Throughout this document, values are a machine-learned model's estimates of what the named functional would produce, not calculations or measurements. Some random noise has been added.

ML-HSE06 puts the binding energy (drop in energy from two distant neutral defects to one neutral pair) for a substitutional Ca atom and one Cr atom in place of a host Si atom in adjacent positions in the silicon lattice at 2.38 eV.
With ML-HSE06, the interstitial binding energy (relative to the existing neutral cluster and a distant neutral interstitial, positive if bound) for a single Al interstitial trapped by a complex of one vacancy and three N on adjoining lattice sites in silicon is 2.9 eV.
Within the ML-HSE06 approximation, the neutral binding energy (referenced to the two isolated neutral defects, positive if pairing is favoured) for a complex of the Ta-on-Ge substitution and substitutional H on the Ge site at nearest-neighbour separation in SiGe, ordered as zinc blende (the real alloy is random) takes the value 2.44 eV.
Q: What is the ML-HSE06 complex binding energy (sum of the two neutral formation energies minus that of the neutral pair) for the 1NN complex of a single Cr atom replacing Si with the S-on-Ge substitution in SiGe, ordered as zinc blende (the real alloy is random)? A: 2.6 eV.
Estimated defect-defect binding energy for a pair of adjacent defects in SiGe comprising substitutional B on the Si site and Li occupying one Si site (remark: all defects neutral) (ML-HSE06): 0.24 eV.
With exchange and correlation described by ML-HSE06, the interstitial trapping energy (energy before capture minus energy after, neutral charge states throughout) for silicon containing the Cl interstitial attached to the S3V cluster is 4.2 eV.
The table lists the ML-HSE06 complex binding energy (sum of the two neutral formation energies minus that of the neutral pair) for the Ni_Si substitutional defect and the Se-on-Si substitution in adjacent positions in the SiGe, ordered as zinc blende (the real alloy is random) lattice as about 1.2 eV.
What does ML-HSE06 give for the binding energy (separated minus paired, all defects neutral) of the 1NN complex of Ta on the Ge sublattice with substitutional S on the Ge site in Ge? about 1.6 eV.
